Bi(0001) on NaF(001) (rock salt structure) by ML-r2SCAN+rVV10 with HSE06 band edges -> electron barrier 4.43 eV
Bi2O3(−101)/Ga(010) interface by ML-r2SCAN+rVV10 with HSE06 band edges -> electron barrier 1.32 eV
MgF2(101)/Zn(0001) interface by ML-r2SCAN+rVV10 with HSE06 band edges -> electron barrier 2.88 eV
Ga(010) on LaScO3(001) (orthorhombic perovskite structure) by ML-r2SCAN+rVV10 with HSE06 band edges -> electron barrier 2.17 eV
CaMoO4(001)/Zr(0001) interface by ML-r2SCAN+rVV10 with HSE06 band edges -> electron barrier 0.54 eV
Ag(111) on LiYF4(101) (scheelite structure) by ML-r2SCAN+rVV10 with HSE06 band edges -> electron barrier 4.19 eV
Ti(0001) on Si3N4(10−10) (β-silicon nitride structure) by ML-r2SCAN+rVV10 with HSE06 band edges -> electron barrier 2.86 eV
Ga(010) on YAlO3(100) (orthorhombic perovskite structure) by ML-r2SCAN+rVV10 with HSE06 band edges -> electron barrier 3.08 eV
Sn(100) on InTaO4(−111) (wolframite structure) by ML-r2SCAN+rVV10 with HSE06 band edges -> electron barrier 1.86 eV
LiYF4(101)/Sb(0001) interface by ML-r2SCAN+rVV10 with HSE06 band edges -> electron barrier 4.47 eV
ZrO2-ended BaZrO3(001)/Ag(111) interface by ML-r2SCAN+rVV10 with HSE06 band edges -> electron barrier 1.83 eV
La2SiO5(100)/Pb(111) interface by ML-r2SCAN+rVV10 with HSE06 band edges -> electron barrier 2.72 eV
Bi2O3(−101)/Pt(001) interface by ML-r2SCAN+rVV10 with HSE06 band edges -> electron barrier 1.93 eV
Sr-ended SrHfO3(010)/Sr(111) interface by ML-r2SCAN+rVV10 with HSE06 band edges -> electron barrier 1.15 eV
Fe(110) on LaScO3(001) (orthorhombic perovskite structure) by ML-r2SCAN+rVV10 with HSE06 band edges -> electron barrier 1.89 eV
V(110) on ZnF2(110) (rutile structure) by ML-r2SCAN+rVV10 with HSE06 band edges -> electron barrier 1.34 eV